# Properties predicted by machine learning (not simulated directly)

crystal & theory & remark & result \\
\hline
In$_{0.3125}$Ga$_{0.6875}$As/In$_{0.125}$Al$_{0.4375}$Ga$_{0.4375}$P heterostructure (substrate: GaAs(001)) & ML-HSE06 + spin-orbit coupling & this method failed a lab check & E$_{v}$(In$_{0.3125}$Ga$_{0.6875}$As) - E$_{v}$(In$_{0.125}$Al$_{0.4375}$Ga$_{0.4375}$P) 0.72 eV \\
AlAs$_{0.4375}$Sb$_{0.5625}$/InP heterostructure (substrate: In$_{0.875}$Al$_{0.125}$As(001)) & ML-HSE06 + spin-orbit coupling & this method failed a lab check & E$_{v}$(AlAs$_{0.4375}$Sb$_{0.5625}$) - E$_{v}$(InP) 0.34 eV \\
In$_{0.1875}$Ga$_{0.8125}$As$_{0.1875}$Sb$_{0.8125}$/AlAs heterostructure (substrate: GaSb(001)) & ML-HSE06 + spin-orbit coupling & this method failed a lab check & E$_{v}$(In$_{0.1875}$Ga$_{0.8125}$As$_{0.1875}$Sb$_{0.8125}$) - E$_{v}$(AlAs) 0.77 eV \\
GaAs$_{0.375}$P$_{0.625}$/Al$_{0.3125}$Ga$_{0.6875}$As$_{0.625}$Sb$_{0.375}$ heterostructure (substrate: Ge(110)) & ML-HSE06 + spin-orbit coupling & this method failed a lab check & E$_{v}$(GaAs$_{0.375}$P$_{0.625}$) - E$_{v}$(Al$_{0.3125}$Ga$_{0.6875}$As$_{0.625}$Sb$_{0.375}$) -0.63 eV \\
In$_{0.125}$Ga$_{0.875}$As/In$_{0.4375}$Al$_{0.5625}$As$_{0.375}$P$_{0.625}$ heterostructure (substrate: AlAs(001)) & ML-HSE06 + spin-orbit coupling & this method failed a lab check & E$_{v}$(In$_{0.125}$Ga$_{0.875}$As) - E$_{v}$(In$_{0.4375}$Al$_{0.5625}$As$_{0.375}$P$_{0.625}$) 0.59 eV \\
In0.125Ga0.875As0.5625P0.4375/Al0.4375Ga0.5625As0.75P0.25 on InP(001) & ML-HSE06 + spin-orbit coupling & this method failed a lab check & E$_{v}$(In$_{0.125}$Ga$_{0.875}$As$_{0.5625}$P$_{0.4375}$) - E$_{v}$(Al$_{0.4375}$Ga$_{0.5625}$As$_{0.75}$P$_{0.25}$) 0.16 eV \\
Mg0.25Zn0.75O/In0.375Al0.625N on ZnO(10−10) & ML-HSE06 + spin-orbit coupling & this method failed a lab check & E$_{v}$(Mg$_{0.25}$Zn$_{0.75}$O) - E$_{v}$(In$_{0.375}$Al$_{0.625}$N) -0.13 eV \\
In0.25Ga0.75P/Al0.4375Ga0.5625As on Si(001) & ML-HSE06 + spin-orbit coupling & this method failed a lab check & E$_{v}$(In$_{0.25}$Ga$_{0.75}$P) - E$_{v}$(Al$_{0.4375}$Ga$_{0.5625}$As) -0.29 eV \\
Al$_{0.9375}$Ga$_{0.0625}$As$_{0.375}$P$_{0.625}$/In$_{0.5625}$Al$_{0.4375}$As heterostructure (substrate: GaAs(001)) & ML-HSE06 + spin-orbit coupling & this method failed a lab check & E$_{v}$(Al$_{0.9375}$Ga$_{0.0625}$As$_{0.375}$P$_{0.625}$) - E$_{v}$(In$_{0.5625}$Al$_{0.4375}$As) -0.67 eV \\
Al0.375Ga0.625As/In0.25Al0.5625Ga0.1875As0.75P0.25 on GaAs(001) & ML-HSE06 + spin-orbit coupling & this method failed a lab check & E$_{v}$(Al$_{0.375}$Ga$_{0.625}$As) - E$_{v}$(In$_{0.25}$Al$_{0.5625}$Ga$_{0.1875}$As$_{0.75}$P$_{0.25}$) 0.15 eV \\
In0.1875Al0.125Ga0.6875As0.1875P0.8125/In0.5625Al0.4375As0.3125P0.6875 on GaAs(001) & ML-HSE06 + spin-orbit coupling & this method failed a lab check & E$_{v}$(In$_{0.1875}$Al$_{0.125}$Ga$_{0.6875}$As$_{0.1875}$P$_{0.8125}$) - E$_{v}$(In$_{0.5625}$Al$_{0.4375}$As$_{0.3125}$P$_{0.6875}$) 0.08 eV \\
In$_{0.875}$Al$_{0.125}$P/Cd$_{0.6875}$Mg$_{0.3125}$S$_{0.875}$Se$_{0.125}$ heterostructure (substrate: GaAs$_{0.25}$P$_{0.75}$(001)) & ML-HSE06 + spin-orbit coupling & this method failed a lab check & E$_{v}$(In$_{0.875}$Al$_{0.125}$P) - E$_{v}$(Cd$_{0.6875}$Mg$_{0.3125}$S$_{0.875}$Se$_{0.125}$) 1.12 eV \\
MgTe/Hg$_{0.5}$Mg$_{0.5}$S$_{0.25}$Te$_{0.75}$ heterostructure (substrate: CdTe(110)) & ML-HSE06 + spin-orbit coupling & this method failed a lab check & E$_{v}$(MgTe) - E$_{v}$(Hg$_{0.5}$Mg$_{0.5}$S$_{0.25}$Te$_{0.75}$) -0.52 eV \\
In$_{0.0625}$Al$_{0.0625}$Ga$_{0.875}$P/Al$_{0.9375}$Ga$_{0.0625}$As$_{0.5625}$P$_{0.4375}$ heterostructure (substrate: Al$_{0.375}$Ga$_{0.625}$P(001)) & ML-HSE06 + spin-orbit coupling & this method failed a lab check & E$_{v}$(In$_{0.0625}$Al$_{0.0625}$Ga$_{0.875}$P) - E$_{v}$(Al$_{0.9375}$Ga$_{0.0625}$As$_{0.5625}$P$_{0.4375}$) 0.10 eV \\
In0.3125Ga0.6875As0.75Sb0.25/CdS0.9375Te0.0625 on In0.875Al0.125As(001) & ML-HSE06 + spin-orbit coupling & this method failed a lab check & E$_{v}$(In$_{0.3125}$Ga$_{0.6875}$As$_{0.75}$Sb$_{0.25}$) - E$_{v}$(CdS$_{0.9375}$Te$_{0.0625}$) 1.29 eV \\
In$_{0.875}$Al$_{0.125}$As$_{0.25}$P$_{0.75}$/In$_{0.1875}$Al$_{0.625}$Ga$_{0.1875}$As$_{0.6875}$Sb$_{0.3125}$ heterostructure (substrate: GaSb(001)) & ML-HSE06 + spin-orbit coupling & this method failed a lab check & E$_{v}$(In$_{0.875}$Al$_{0.125}$As$_{0.25}$P$_{0.75}$) - E$_{v}$(In$_{0.1875}$Al$_{0.625}$Ga$_{0.1875}$As$_{0.6875}$Sb$_{0.3125}$) -0.31 eV \\
In0.4375Al0.5625As/GaSb on GaSb(110) & ML-HSE06 + spin-orbit coupling & this method failed a lab check & E$_{v}$(In$_{0.4375}$Al$_{0.5625}$As) - E$_{v}$(GaSb) -0.76 eV \\
In$_{0.375}$Ga$_{0.625}$As$_{0.8125}$Sb$_{0.1875}$/In$_{0.6875}$Ga$_{0.3125}$As$_{0.5}$P$_{0.5}$ heterostructure (substrate: Al$_{0.4375}$Ga$_{0.5625}$As(001)) & ML-HSE06 + spin-orbit coupling & this method failed a lab check & E$_{v}$(In$_{0.375}$Ga$_{0.625}$As$_{0.8125}$Sb$_{0.1875}$) - E$_{v}$(In$_{0.6875}$Ga$_{0.3125}$As$_{0.5}$P$_{0.5}$) 0.50 eV \\
Al$_{0.0625}$Ga$_{0.9375}$As$_{0.0625}$Sb$_{0.9375}$/CdS$_{0.625}$Se$_{0.3125}$Te$_{0.0625}$ heterostructure (substrate: GaSb(001)) & ML-HSE06 + spin-orbit coupling & this method failed a lab check & E$_{v}$(Al$_{0.0625}$Ga$_{0.9375}$As$_{0.0625}$Sb$_{0.9375}$) - E$_{v}$(CdS$_{0.625}$Se$_{0.3125}$Te$_{0.0625}$) 1.46 eV \\
GaAs/In$_{0.125}$Al$_{0.4375}$Ga$_{0.4375}$P heterostructure (substrate: Ge(110)) & ML-HSE06 + spin-orbit coupling & this method failed a lab check & E$_{v}$(GaAs) - E$_{v}$(In$_{0.125}$Al$_{0.4375}$Ga$_{0.4375}$P) 0.63 eV \\
Al$_{0.875}$Ga$_{0.125}$P/ZnS heterostructure (substrate: InP$_{0.8125}$Sb$_{0.1875}$(001)) & ML-HSE06 + spin-orbit coupling & this method failed a lab check & E$_{v}$(Al$_{0.875}$Ga$_{0.125}$P) - E$_{v}$(ZnS) 0.50 eV \\
In$_{0.9375}$Al$_{0.0625}$As$_{0.875}$Sb$_{0.125}$/In$_{0.375}$Al$_{0.625}$As$_{0.25}$Sb$_{0.75}$ heterostructure (substrate: In$_{0.25}$Al$_{0.75}$Sb(001)) & ML-HSE06 + spin-orbit coupling & this method failed a lab check & E$_{v}$(In$_{0.9375}$Al$_{0.0625}$As$_{0.875}$Sb$_{0.125}$) - E$_{v}$(In$_{0.375}$Al$_{0.625}$As$_{0.25}$Sb$_{0.75}$) -0.07 eV \\
In$_{0.4375}$Ga$_{0.5625}$As/Ge heterostructure (substrate: Si(001)) & ML-HSE06 + spin-orbit coupling & this method failed a lab check & E$_{v}$(In$_{0.4375}$Ga$_{0.5625}$As) - E$_{v}$(Ge) -0.41 eV \\
In0.125Ga0.875As0.9375P0.0625/Al0.8125Ga0.1875P on GaAs(110) & ML-HSE06 + spin-orbit coupling & this method failed a lab check & E$_{v}$(In$_{0.125}$Ga$_{0.875}$As$_{0.9375}$P$_{0.0625}$) - E$_{v}$(Al$_{0.8125}$Ga$_{0.1875}$P) 0.85 eV \\
In$_{0.5}$Ga$_{0.5}$As$_{0.25}$P$_{0.75}$/In$_{0.25}$Ga$_{0.75}$As$_{0.625}$P$_{0.375}$ heterostructure (substrate: InP(001)) & ML-HSE06 + spin-orbit coupling & this method failed a lab check & E$_{v}$(In$_{0.5}$Ga$_{0.5}$As$_{0.25}$P$_{0.75}$) - E$_{v}$(In$_{0.25}$Ga$_{0.75}$As$_{0.625}$P$_{0.375}$) -0.20 eV \\
In$_{0.625}$Al$_{0.375}$As$_{0.375}$P$_{0.625}$/ZnSe heterostructure (substrate: GaAs(110)) & ML-HSE06 + spin-orbit coupling & this method failed a lab check & E$_{v}$(In$_{0.625}$Al$_{0.375}$As$_{0.375}$P$_{0.625}$) - E$_{v}$(ZnSe) 0.69 eV \\
In$_{0.125}$Ga$_{0.875}$As$_{0.5625}$Sb$_{0.4375}$/In$_{0.8125}$Al$_{0.1875}$Sb$_{0.4375}$P$_{0.5625}$ heterostructure (substrate: GaAs(001)) & ML-HSE06 + spin-orbit coupling & this method failed a lab check & E$_{v}$(In$_{0.125}$Ga$_{0.875}$As$_{0.5625}$Sb$_{0.4375}$) - E$_{v}$(In$_{0.8125}$Al$_{0.1875}$Sb$_{0.4375}$P$_{0.5625}$) 0.19 eV \\
Si$_{0.8125}$Ge$_{0.1875}$/Al$_{0.3125}$Ga$_{0.6875}$As$_{0.75}$Sb$_{0.25}$ heterostructure (substrate: InP(110)) & ML-HSE06 + spin-orbit coupling & this method failed a lab check & E$_{v}$(Si$_{0.8125}$Ge$_{0.1875}$) - E$_{v}$(Al$_{0.3125}$Ga$_{0.6875}$As$_{0.75}$Sb$_{0.25}$) 0.04 eV \\
In$_{0.875}$Ga$_{0.125}$As/In$_{0.625}$Al$_{0.1875}$Ga$_{0.1875}$As$_{0.5}$Sb$_{0.5}$ heterostructure (substrate: In$_{0.25}$Ga$_{0.75}$Sb(001)) & ML-HSE06 + spin-orbit coupling & this method failed a lab check & E$_{v}$(In$_{0.875}$Ga$_{0.125}$As) - E$_{v}$(In$_{0.625}$Al$_{0.1875}$Ga$_{0.1875}$As$_{0.5}$Sb$_{0.5}$) -0.13 eV \\
Si$_{0.53125}$Ge$_{0.46875}$/Si$_{0.8125}$Ge$_{0.1875}$ heterostructure (substrate: In$_{0.0625}$Ga$_{0.9375}$As(001)) & ML-HSE06 + spin-orbit coupling & this method failed a lab check & E$_{v}$(Si$_{0.53125}$Ge$_{0.46875}$) - E$_{v}$(Si$_{0.8125}$Ge$_{0.1875}$) 0.15 eV \\
Zn$_{0.625}$Cd$_{0.375}$Te/AlSb heterostructure (substrate: InAs(001)) & ML-HSE06 + spin-orbit coupling & this method failed a lab check & E$_{v}$(Zn$_{0.625}$Cd$_{0.375}$Te) - E$_{v}$(AlSb) -0.31 eV \\
InAs$_{0.3125}$Sb$_{0.6875}$/In$_{0.6875}$Al$_{0.3125}$As heterostructure (substrate: GaSb(001)) & ML-HSE06 + spin-orbit coupling & this method failed a lab check & E$_{v}$(InAs$_{0.3125}$Sb$_{0.6875}$) - E$_{v}$(In$_{0.6875}$Al$_{0.3125}$As) 0.72 eV \\